Predictions of a model fitted to DFT for possibly hypothetical materials:

Q: What does ML-DFT (r2SCAN) give for the Au$_3$PdRu$_2$ (10$\bar{1}$0) surface (space group P$\bar{6}$2m, #189)?
A: The tensile surface stress averaged over directions is 2.28 N/m.

Q: What does ML-DFT (r2SCAN) give for the SnMn$_2$Sb$_3$ (103) surface (space group P$\bar{4}$m2, #115)?
A: The tensile surface stress averaged over directions is 0.45 N/m.

Task: estimate the ML-r²SCAN+U result for the PbY$_2$P$_2$O$_{10}$H$_2$ (001) surface (space group C2/m, #12).
Answer: tensile surface stress averaged over directions 1.18 N/m

Q: What does ML-DFT (r2SCAN) give for the (110) surface of Sr2HfSnO6 (space group Fm-3m)?
A: The tensile surface stress averaged over directions is 0.71 N/m.

Q: What does ML-DFT (r2SCAN) give for a (010)-oriented surface of PdAs$_2$ (palladium diarsenide) (space group Pnnm, #58)?
A: The tensile surface stress averaged over directions is 0.37 N/m.

Q: What does ML-DFT (r2SCAN) give for the AgCr$_3$N (111) surface (space group Pm$\bar{3}$m, #221)?
A: The tensile surface stress averaged over directions is 0.65 N/m.

Q: What does ML-r²SCAN+U give for the Al$_3$FeMg$_2$O$_8$ (01$\bar{1}$2) surface (space group R$\bar{3}$m, #166)?
A: The tensile surface stress averaged over directions is 1.29 N/m.

Task: estimate the ML-DFT (r2SCAN) result for the (0001) surface of Ba2YPt7B2 (space group R-3m).
Answer: tensile surface stress averaged over directions 2.42 N/m